Estimated by a model fitted to DFT

Q: What does ML-r2SCAN+rVV10 give for P6_3/mmc NbSe2(0001) with a C2/m Ni3Sn4(100) overlayer?
A: The work of separation is 1.49 J/m².

Task: estimate the ML-r2SCAN+rVV10 result for Ca(001) on MgTiO3(10−14) (ilmenite structure) (remark: this method failed a lab check: a work of adhesion's change between two substrates).
Answer: work of separation 1.36 J/m²